{"formula": "Pr2Se2S", "sg": "P-3m1", "case": "at 300 K", "xc": "ML-r2SCAN", "% of heat-carrying phonon scattering from 4ph processes": 10.5}
{"formula": "PtGeSb", "sg": "Pca21", "case": "evaluated at temperature T = 300 K", "xc": "ML-r2SCAN", "% of heat-carrying phonon scattering from 4ph processes": 3.72}
{"formula": "BaCa2CuF8", "sg": "P-1", "case": "evaluated at temperature T = 300 K", "xc": "ML-r2SCAN", "% of heat-carrying phonon scattering from 4ph processes": 17.0}
{"formula": "La2OSe2", "sg": "Ibam", "case": "evaluated at temperature T = 300 K", "xc": "ML-r2SCAN+rVV10", "% of heat-carrying phonon scattering from 4ph processes": 7.6}
{"formula": "Gd2Dy2HfTiO10", "sg": "C2", "case": "at 300 K", "xc": "ML-r2SCAN", "% of heat-carrying phonon scattering from 4ph processes": 5.35}
{"formula": "LiBa8Zn7As8F8", "sg": "I-4m2", "case": "at 300 K", "xc": "ML-r2SCAN+U", "% of heat-carrying phonon scattering from 4ph processes": 7.5}
{"formula": "Mg2In2Te4S", "sg": "P-3m1", "case": "evaluated at temperature T = 300 K", "xc": "ML-r2SCAN+rVV10", "% of heat-carrying phonon scattering from 4ph processes": 16.0}
{"formula": "ZrWTeO8", "sg": "C2", "case": "evaluated at temperature T = 300 K", "xc": "ML-r2SCAN", "% of heat-carrying phonon scattering from 4ph processes": 7.3}